Predictions of a model fitted to DFT for real and hypothetical materials (not first-principles results)

| compound | symmetry | system | theory | remark | result |
|---|---|---|---|---|---|
| LaPdMgAl | P-6m2 | - | ML-DFT-r2SCAN | - | predicted energy gap including spin-orbit interaction 0.00 eV |
| ZrTi3Nb | C2/m, monoclinic | - | ML-DFT-r2SCAN | - | absorptive part of the interband relative permittivity at 0.5 eV 108 |
| YAlO2Se | Cmc2_1, orthorhombic | neutral vacancy on the O sublattice (V_{O}), under oxygen-rich conditions | ML-DFT-r2SCAN | - | Δμ_tot 0.00 μB |
| La3Pd2Ag2 | Cmmm | - | ML-DFT-r2SCAN | - | Re εr at 633 nm wavelength -3.3 |
| Al2CdGe3Se8 | P-42m, tetragonal | - | ML-DFT-r2SCAN | - | amorphous limit of the lattice thermal conductivity 0.405 W m-1 K-1 |
| LaSc2O5 | Pc, monoclinic | - | ML-r2SCAN+rVV10 | - | predicted Eg (direct) 2.01 eV |
| Sr6Mn28Zn26PdPt7 | R3m | - | ML-DFT-r2SCAN | - | maximum on-site magnetic moment 4.0 μB |
| Mg3Pt | P4_2/mnm, tetragonal | - | ML-DFT-r2SCAN | - | elastic constant C13 49 GPa |
| Ca3Pd2Ag3 | Cmcm | - | ML-DFT-r2SCAN | - | ρ0λ product 22.2 ×10⁻¹⁶ Ω m² |
| Er2SiO4Se | Cmce | at 300 K | ML-DFT-r2SCAN | - | κ-weighted median phonon relaxation time 7.9 ps |
| Ca3Cd2B10O20 | P321, trigonal | - | ML-r2SCAN+rVV10 | - | electron DOS mass mde 0.65 m_0 |
| K2CoF5 | Cmcm, orthorhombic | - | ML-DFT-r2SCAN | - | electron polaron coupling constant α 19.4 |
| Ca3Ni6GaCo2 | R-3m, rhombohedral | - | ML-DFT-r2SCAN | - | reflectivity (550 nm) 59.9 % |
| Li4Be2MgSi2N6 | C2/m, monoclinic | - | ML-r2SCAN shifted to the HSE06 gap | - | optical birefringence at 589 nm 0.066 |
| La5Mn2Fe3P10Rh5 | P1, triclinic | - | ML-DFT-r2SCAN | - | cell volume per atom 17.7 Å³ per atom |
| La4Ag3Ga | R-3m, rhombohedral | - | ML-DFT-r2SCAN | - | elastic constant C12 44 GPa |
| Pd (111) bonded to N-terminated Ta2N (−12−11) | - | - | ML-r2SCAN+rVV10 | this method failed a lab check | W_adh (upper limit 2 × metal surface energy) 3.81 J/m2 |
| PdSbF6 | Fm-3m | - | ML-DFT-r2SCAN | - | Re εr at 633 nm wavelength 1.0 |
| Ac3AuSiS7 | P6_3, hexagonal | - | ML-r2SCAN shifted to the HSE06 gap | - | Abbe coefficient 13.2 |
| Sc2MnRu5Si2 | P4/mbm, tetragonal | - | ML-DFT-r2SCAN | - | elastic constant C66 108.1 GPa |
| MgPdCl6 | R-3, rhombohedral | - | ML-DFT-r2SCAN | - | vibrational free energy at 298 K -10 meV/atom |
| P6_3/mmc NbSe2 (0001)/Fm-3m ZnO (100) | - | - | ML-r2SCAN+rVV10 with HSE06 band edges | this method failed a lab check | φBp 0.67 eV |
| Y6ZnSi2S14 | P3, trigonal | - | ML-DFT-r2SCAN | - | universal anisotropy index A^U 1.10 |
| Nb3Zn2 | I4/mmm, tetragonal | - | ML-DFT-r2SCAN | - | predicted energy gap including spin-orbit interaction 0.00 eV |
| BaLaMoReO6 | Pc, monoclinic | - | ML-r2SCAN+U | - | μ0M 0.002 T |
| Ni5Cu6 | C2/m, monoclinic | - | ML-DFT-r2SCAN | - | g(EF) 0.75 per eV per atom |
| Li2InCu3Sn4 | P-4m2 | - | ML-DFT-r2SCAN | - | ρ0λ product 15.1 ×10⁻¹⁶ Ω m² |
| LiRhGeO4 | Imma | - | ML-r2SCAN shifted to the HSE06 gap | - | optical birefringence at 589 nm 0.088 |
| Mn5Ge2 | C2/m | - | ML-DFT-r2SCAN | - | magnetic energy difference ΔE = E_other − EFM (lowest-energy other order) -101 meV per magnetic atom |
| Hf2(CN2)N2 | P-3m1 | S on N's site | ML-DFT-HSE06 | further charges may be stable | transition level ε(1+/0) measured down from the CBM 1.05 eV |
| Y3Mg2CrSnPd3 | Pmm2, orthorhombic | - | ML-DFT-r2SCAN | - | volume dependence of the magnetic moment, ∂ln m/∂ln V 0.42 |
| HfNiCuSc | F-43m, cubic | - | ML-DFT-r2SCAN | - | elastic constant C44 51.2 GPa |